Approximate values from a learned model for materials that may not exist (not first-principles results).

[ML-r2SCAN+U] VTe3O11F (space group P1): bulk modulus B_0 = 79 GPa
[ML-r2SCAN+rVV10] orthorhombic YCuS2 (100) on top of tetragonal Zr3GeO8 (101) (remark: this method failed a lab check): interfacial work of separation = 1.32 J m-2
[ML-r2SCAN+rVV10 with HSE06 band edges] monoclinic NdS2 (100)/orthorhombic ScAlO3 (100) heterojunction (remark: 4f levels left out): valence band lineup (NdS2 measured from ScAlO3) = 2.61 eV
[ML-DD-RSH-CAM] ordered RbGaTe1.5S0.5 (space group Fmm2), V_Te (remark: further charges may be stable): (1+/0) donor level above the valence band = 1.22 eV
[ML-r2SCAN with hybrid band edges] amorphous Be0.5Lu0.5O0.76P0.33 on Si (remark: a learned potential made the glass; this method failed a lab check): electron tunneling barrier = 1.59 eV
[ML-r2SCAN+rVV10] amorphous H53Ta47 at 1.859 g/cm³ (remark: a learned potential made the glass): formation energy per atom (E_form) = -0.06 eV/atom
[ML-r2SCAN with HSE06 band edges] VSb2/3C-SiC (100) interface (remark: this method failed a lab check): n-type SBH = 0.36 eV
[ML-HSE06] Cu3Cr3Te8 (space group R-3m): estimated electronic band gap = 0.00 eV